Task: estimate the ML-r2SCAN+rVV10 result for CdIn4P4Se (R3m).
Answer: vibrational free energy F<sub>vib</sub> at T = 298 K -22 meV/atom

Task: estimate the ML-r2SCAN+rVV10 result for P6<sub>3</sub>/mmc Mg (0001) deposited on P4<sub>1</sub>2<sub>1</sub>2 Ti<sub>5</sub>Si<sub>4</sub> (100).
Answer: contact potential difference V<sub>CPD</sub> -0.1 eV

Q: What does ML-r2SCAN meta-GGA give for BaZrCr3Ni7Sb3 (I-4m2)?
A: The Poisson's ratio ν is 0.30.

Task: estimate the ML-r2SCAN+rVV10 result for InCa<sub>2</sub>SbS<sub>5</sub> (#102).
Answer: maximum phonon gap width Δω<sub>max</sub> 8 cm^-1